Properties predicted by machine learning for known or invented materials

Calculations on BaNi3 in #166 with ML-DFT (r2SCAN) yield a first moment of the normalized phonon density of states of 158 1/cm.
With ML-DFT (r2SCAN), we obtain for Pd2SrZn3 in #63 a 44 component of the elastic stiffness tensor in Voigt notation of 29.7 GPa.
With ML-r2SCAN+rVV10, we obtain for HgTe4Y2 in #62 a P-wave velocity VP of 3.18 km/s.
Calculations on ordered PtIn0.5Al0.5 in #123 with ML-DFT (r2SCAN) yield a Debye temperature of 275 K.
Calculations on YZrRh in P-62m with ML-DFT (r2SCAN) (remark: probably metallic, and in good metals electrons carry most of the heat) yield a κ_min of 0.575 W m⁻¹ K⁻¹.
Calculations on Co8Rh in #139 with ML-DFT (r2SCAN) yield a fraction of incident sunlight absorbed by an opaque specimen of 29.6 %.
With ML-DFT (r2SCAN), we obtain for amorphous Zr55Co23Ca22 alloy (remark: a learned potential made the glass) a mean coordination number (MCN) of 12.1.
With ML-DFT (r2SCAN), we obtain for Hf2NiLi3 in P4mm a degree of spin polarization of the current of 0 %.
Calculations on AgCa6Rh2 in #162 with ML-DFT (r2SCAN) yield an interband imaginary permittivity ε″ at 0.5 eV of 52.
With ML-r2SCAN with spin–orbit coupling, we obtain for Zn2CaS3 in P-3m1 a spin-orbit-induced spin splitting in the conduction band of 0.0 meV.
With ML-r2SCAN with spin–orbit coupling, we obtain for Rb5Be6Sn4B9Ir6O35 in P-1 a r²SCAN energy gap with spin-orbit interaction of 1.97 eV.
Calculations on BaMnO6Os in #149 (at 300 K) with ML-DFT (r2SCAN) yield a 4ph percentage of the scattering rate of heat-carrying modes of 6.8.
Calculations on IPtS2SbSe2 in #10 with ML-DFT (r2SCAN) yield a 66 component of the elastic stiffness tensor in Voigt notation of 24.8 GPa.
Calculations on InPtTa in #194 with ML-DFT (r2SCAN) yield a R at λ = 450 nm of 49.7 %.
With ML-DFT (r2SCAN), we obtain for Co2GeZn2 in #107 a reflectance trough wavelength of 446 nm.
Calculations on Ag3F7ORu in #148 with ML-r2SCAN shifted to the HSE06 gap yield a refractive index at a wavelength of 589 nm of 1.72.
Calculations on CsNb5Br6O8 in P1 with ML-r2SCAN+rVV10 and r2SCAN yield a hole Fröhlich coupling constant of 5.1.
With ML-DFT (r2SCAN), we obtain for SiNi18Ge2O15 in C2/m a bulk resistivity times mean free path along the axis where the product is largest of 161 ×10⁻¹⁶ Ω m².
Calculations on Ge9PdPt2Sc6 in #194 with ML-DFT (r2SCAN) yield a −ε1/ε2 at 633 nm of 0.00.
With ML-r2SCAN+U shifted to the HSE06 gap, we obtain for Ca6Fe3LuO12 in #1 a direct absorption coefficient at 589 nm of 0.0 per μm.
With ML-r2SCAN with HSE06 band edges, we obtain for C replacing Ca (CCa) in merwinite (tricalcium magnesium disilicate) (in the growth that favours it most) (remark: further charges may be stable) a formation energy at the VBM for charge state 0 of 3.73 eV.
Calculations on ZrPd2HfO6 in R3 with ML-r2SCAN+U yield a 11 component of the elastic stiffness tensor in Voigt notation of 273 GPa.
Calculations on Cr4CsO8Rh in #8 with ML-r2SCAN+U and HSE06 yield a largest squared electromechanical coupling factor for thickness-shear vibration of 0.7 %.
With ML-DFT (r2SCAN), we obtain for BaBMgNbO6 in F-43m an electron effective mass mn* (density of states) of 2.9 m₀.